formula & theory & valence-band offset (CuInO$_2$ minus SiO$_2$) [eV] \\
\hline
film of CuInO$_2$(01$\bar{1}$2) on trigonal SiO$_2$(10$\bar{1}$1), lattice match 2 & ML-r2SCAN+rVV10 with HSE06 band edges & 3.05 \\